Predictions of a model fitted to DFT for real and hypothetical materials (not first-principles results)

Task: estimate the ML-r2SCAN+rVV10 result for Rb6Th2SiTe9 (space group R3).
Answer: effective mass of holes 3.18 mₑ